Compound, Symmetry, Functional, E_form [eV per atom]
AlF2H3K2O8P2, "P21, #4", ML-r2SCAN+U, -2.46